Machine-learning estimates, not calculations

We ran estimated HSE06 on the nearest-neighbour pair of Cu at an interstitial site and Mg substituting for Hf in HfZrO4 (Pc) (an ordered alloy) and found that its pair binding energy at total charge 0 is 1.54 eV.

We ran estimated HSE06 on the Cd-on-Hf substitution immediately neighbouring the Li-on-Hf substitution in monoclinic HfO2 (P21/c) (remark: shallow levels aren't counted) and found that its transition level above valence band (-1/-2) is 1.39 eV.